Surrogate-model predictions

Calculations on the $\mathrm{As_{In}}$–$\mathrm{O_{i}}$ complex in zinc-blende indium monophosphide with ML-HSE (remark: shallow levels aren't counted) yield a (+2/+1) double donor level above the valence band of 0.6 eV.

Calculations on the $\mathrm{N_{O}}$–$\mathrm{Mn_{i}}$ complex in rock-salt magnesium monoxide with estimated HSE (remark: shallow levels aren't counted) yield a (+2/+1) double donor level above the valence band of 2.35 eV.

With ML-HSE, we obtain for Sb on Ga's site next to Zr on Ga's site in zinc-blende GaAs (F-43m) (remark: shallow levels aren't counted) a (+3/+2) triple donor level above the valence band of 1.1 eV.

With ML-HSE, we obtain for Re on Hf's site next to Ta on Hf's site in HfZrO4 (Pc) (an ordered alloy) (remark: shallow levels aren't counted) a (-4/-5) transition level above the valence band of 5.5 eV.

With estimated HSE, we obtain for the $\mathrm{Zr_{B}}$–$\mathrm{H_{i}}$ complex in h-boron nitride (P6$_3$/mmc, #194) (remark: shallow levels aren't counted) a (+2/0) transition level above the valence band of 1.65 eV.

Calculations on Cd on Y's site next to P on O's site in cubic Y2O3 (Ia-3) with estimated HSE (remark: shallow levels aren't counted) yield a (+4/+2) transition level above the valence band of 2.13 eV.

Calculations on P on O's site next to a vacancy of Hf in HfO2 (Pca21) with ML-HSE (remark: shallow levels aren't counted) yield a (+3/-1) transition level above the valence band of 2.71 eV.

With ML-HSE, we obtain for the $\mathrm{Ca_{W}}$–$\mathrm{Si_{W}}$ complex in 2H-tungsten(IV) selenide (remark: shallow levels aren't counted) a (0/-1) acceptor level above the valence band of 0.48 eV.

Calculations on the $\mathrm{Se_{O}}$–$\mathrm{Zr_{O}}$ complex in monoclinic zirconium(IV) oxide with ML-predicted HSE (remark: shallow levels aren't counted) yield a (+2/+1) double donor level above the valence band of 3.68 eV.

Calculations on a vacancy of N next to interstitial Be in wurtzite GaN (P63mc) with surrogate HSE (remark: shallow levels aren't counted) yield a (+3/+1) transition level above the valence band of 1.56 eV.

With ML-estimated HSE, we obtain for the $\mathrm{B_{Si}}$–$\mathrm{Zn_{C}}$ complex in 3C-carborundum (remark: shallow levels aren't counted) a (+1/0) donor level above the valence band of 0.83 eV.

Calculations on the $\mathrm{As_{N}}$–$\mathrm{La_{Si}}$ complex in orthorhombic disilicon dinitride oxide (Cmc2$_1$, #36) with ML-predicted HSE (remark: shallow levels aren't counted) yield a (+1/0) donor level above the valence band of 1.94 eV.

With ML-HSE, we obtain for the $\mathrm{B_{Al}}$–$\mathrm{Mg_{Al}}$ complex in α-aluminum(III) oxide (remark: shallow levels aren't counted) a (0/-1) acceptor level above the valence band of 1.46 eV.

With ML-predicted HSE, we obtain for the $\mathrm{Be_{In}}$–$\mathrm{C_{O}}$ complex in bixbyite diindium trioxide (Ia$\bar{3}$, #206) (remark: shallow levels aren't counted) a (+5/+3) transition level above the valence band of 1.94 eV.

Calculations on the $\mathrm{Mg_{Al}}$–$\mathrm{Sn_{Al}}$ complex in wurtzite aluminium nitride with estimated HSE (remark: shallow levels aren't counted) yield a (0/-2) transition level above the valence band of 4.96 eV.

With surrogate HSE, we obtain for the $\mathrm{F_{Te}}$–$\mathrm{Re_{Zn}}$ complex in cubic zinc telluride (F$\bar{4}$3m, #216) (remark: shallow levels aren't counted) a (+1/0) donor level above the valence band of 1.2 eV.